Compound  Space group  Theory  Remark  Result
Na7Sr6Np2N9F6  R-3m  ML-DFT (r2SCAN)  -  F_vib(1000 K) -314 meV/atom
YCu6As2  P4/mmm  ML-DFT (r2SCAN)  -  unscreened free-electron (Drude) plasma energy 5.2 eV
BaLa3Mg2  Cmcm  ML-DFT (r2SCAN)  -  reflectance (λ = 550 nm) 65 %
tetragonal V8N(100) on an orthorhombic osmium diphosphide (010) substrate, lattice match 2  -  ML-r2SCAN+rVV10 with HSE06 band edges  this method failed a lab check  hole Schottky barrier 1.2 eV